This document contains no calculations or measurements, only machine-learned estimates of what each named method would give. Some random noise has been added.

The predicted pair binding energy (neutral charge states, negative if unbound) for the 1NN complex of substitutional Se on the Si site with S at a site normally held by Ge in SiGe, using ML-HSE06, is about 2.1 eV.
The short answer is that the ML-HSE06 neutral-pair binding energy for Ge with Sn at a site normally held by Ge sitting right next to Ga on the Ge sublattice is 0.5 eV.
Method: ML-HSE06; property: neutral-state binding energy; structure: Cl occupying one Ge site paired with the Na-on-Ge substitution at nearest-neighbour distance in Ge; value: 3.16 eV.
Here the pair binding energy for a pair of adjacent defects in SiGe, ordered as zinc blende (the real alloy is random) comprising the Sr_Si substitutional defect and Hf at a site normally held by Si (remark: all defects neutral) is given by ML-HSE06 as 1.0 eV.
[ML-HSE06] The defect-pair binding energy (all species neutral, positive for attraction) for Ba substituting for Si immediately neighbouring one Be atom in place of a host Si atom in silicon is about 2.0 eV.
Entry for a defect pair in Ge with a substitutional In atom next to the Li_i defect: ML-HSE06 neutral-pair binding energy (positive when the pair is more stable than its separate neutral parts) = 1.3 eV.
ML-HSE06 puts the interstitial-to-cluster binding energy for a vacancy whose nearest neighbours include one N in Si (Fd-3m) with an interstitial Ni atom attached (remark: all defects neutral) at 3.31 eV.
The value we adopt for the ML-HSE06 interstitial detachment energy (cost of moving the added interstitial far from the cluster, all species neutral) of the Hf interstitial attached to a vacancy whose nearest neighbours include two B in Ge is 4.6 eV.
The binding energy (neutral pair relative to its separate neutral parts, positive if bound) for the nearest-neighbour configuration of an extra C atom between lattice sites and one Ca atom in place of a host Si atom in SiGe (F-43m), according to ML-HSE06, is 1.58 eV.
